Estimates for ideal, clean interfaces

| compound | theory | remark | work of separation per unit area [J m⁻²] |
|---|---|---|---|
| I-4 Cu2ZnSnS4(100) on Fd-3m MgSc2S4(100) | estimated r2SCAN+rVV10 | - | 1.1 |
| Be(0001) (P63/mmc)/SiGe(110) (F-43m) junction | estimated r2SCAN+rVV10 | this method failed a lab check: work of separation | 2.1 |
| TiW(100) (Fd-3m) [bcc (100)]/YPt3(100) (Pm-3m) junction | estimated r2SCAN+rVV10 | - | 5.7 |
| YPO4(100) (I41/amd)/RbDyO2(0001) (R-3m) junction | estimated r2SCAN+rVV10 | - | 0.4 |
| Co2MnSn(100) (Fm-3m)/CrN(100) (Fm-3m) junction | estimated r2SCAN+rVV10 | this method failed a lab check: work of separation | 3.5 |
| HfSi2(001) (Cmcm)/GeO2(100) (P42/mnm) junction | estimated r2SCAN+rVV10 | this method failed a lab check: work of separation | 1.7 |
| I4/mcm Ta2Ni(110) on P63/mmc Ru(0001) | estimated r2SCAN+rVV10 | - | 5.7 |
| YP(100) (Fm-3m)/Mg2SiO4(101) (Pnma) junction | estimated r2SCAN+rVV10 | this method failed a lab check: work of separation | 1.3 |